ML-DFT (r2SCAN) predicts that the (011) ZnTiF6 surface (No. 62) has a r²SCAN adsorption energy of CO of -0.4 eV.
ML-r2SCAN with HSE06 band edges gives Cd2SeTe(001) covered by TiAl2 (remark: this method failed a lab check) an electron barrier height of -0.1 eV.
ML-r2SCAN+rVV10 predicts that the (-111) K3In2Te4 surface (No. 1) (from the bulk band edges) has a valence band maximum below the vacuum level of 4.4 eV.
ML-HSE06 + SOC gives AlAs0.4375Sb0.5625/In0.4375Ga0.5625As on InP(001) (remark: this method failed a lab check) a conduction band discontinuity ΔE_c (positive if higher in In0.4375Ga0.5625As) of -0.9 eV.
ML-DFT (r2SCAN) gives full-Heusler Co2HfGa an orientation-averaged linear expansion coefficient α(300 K) of 10 ×10⁻⁶ K⁻¹.
ML-DD-RSH-CAM with spin-orbit coupling predicts that ZnMg3Te4 (R3m) has a predicted energy gap of 3.0 eV.
ML-DFT (r2SCAN) gives ZnO–HfO2–In2O3–SnO2 glass (75.3 mol% ZnO, 17.5 mol% HfO2, 3.1 mol% In2O3, 4.1 mol% SnO2) (remark: a learned potential made the glass) a static relative permittivity ε_r of 15.
ML-DFT (r2SCAN) gives Ca2ZnCo3Ni6Ru2 (I4/mmm) a predicted energy gap of 0.0 eV.
ML-r2SCAN+rVV10 predicts that CaSe2BiSb (No. 129) has an E_form of -0.9 eV/atom.
ML-r2SCAN+rVV10 gives IH4(C2HO4)(C2H2O4)·2H2O (No. 2) a hole effective mass of 8 m0.
ML-RPBE gives the (101) surface of ScAuIn2 (P4/mmm) a RPBE adsorption energy of H of 0.0 eV.
ML-r2SCAN+rVV10 predicts that a Sn(100)/Si-ended Ti3SiC2(0001) stack (remark: this method failed a lab check) has a work of interfacial separation per unit area of 1.5 J m⁻².
ML-hybrid DFT (HSE06) gives Si0.76Sc0.14Mg0.1O1.31N0.35 glass (remark: a learned potential made the glass) a predicted band gap (tail states included) of 4.5 eV.
ML-r2SCAN+U gives CaMg3Mo2O8 (No. 61) a hole effective mass of 7 m0.
ML-DFT (r2SCAN) predicts that ScHf2Zr (No. 99) has an E_form of 0.1 eV/atom.
ML-DFT (r2SCAN) predicts that La2US5 (No. 62) has a B_0 of 74 GPa.
ML-DFT (r2SCAN) gives La2Ni2Ga (No. 71) a plasma energy ħω_p of 3.5 eV.
ML-r2SCAN+rVV10 predicts that I4/mmm Ba3In2O6(001) on F-43m ZnS(110), fit 2 (remark: this method failed a lab check) has an interface separation energy of 0.6 J m⁻².
ML-r2SCAN+rVV10 gives SrGa4Te4Se2S5 (P-3m1) a B_0 of 26 GPa.
ML-DFT (r2SCAN) gives Y2Ta3GaO12 (P21) a r2SCAN electronic dielectric constant of 4.6.
ML-DFT (r2SCAN) predicts that Fe2OsAl (No. 74) has a B_0 of 201 GPa.
ML-DFT (r2SCAN) predicts that P at infinite dilution in A15 W has a solution energy relative to the elemental solute of 0.9 eV.
ML-DFT (r2SCAN) gives In3Al2N5 (No. 4) a shear modulus μ of 81 GPa.
ML-HSE06 + SOC gives the InGaAs (In content 12.5%)/InAsP (P content 31.25%) heterojunction, coherently strained to (001)-oriented GaAs (remark: this method failed a lab check) a valence band discontinuity ΔE_v (positive if higher in In0.125Ga0.875As) of -0.1 eV.
ML-DFT (r2SCAN) predicts that the (112) surface of Sc3Mn7 (C2/m) has an E_vac − E_F of 3.7 eV.
ML-DFT (r2SCAN) predicts that Y2Mg3Ag2 (No. 12) has a plasma energy ħω_p of 4.0 eV.
ML-r2SCAN+U+rVV10 gives VF4 (No. 139) a hole effective mass of 9 m0.
ML-DFT (r2SCAN) predicts that the (011) surface of LiBH3 (P21/c) has a valence band maximum below the vacuum level of 6.4 eV.
ML-r2SCAN with HSE06 band edges predicts that C incorporated on the N sublattice in Mg6PN3 (No. 206) (remark: further charges may be stable) has a (0/-1) CTL above the VBM of 1.3 eV.
ML-r2SCAN+rVV10 gives NaAg2TcBr8 (No. 10) an E_form of -0.7 eV/atom.
ML-DFT (r2SCAN) predicts that a neutral Ga-site vacancy in IrGa (No. 63) (Ga-rich) has a formation energy E_f of 1.8 eV.
ML-DFT (r2SCAN) gives In2AsP(001) covered by PtGe2 an interface energy E_int of 0.6 J m⁻².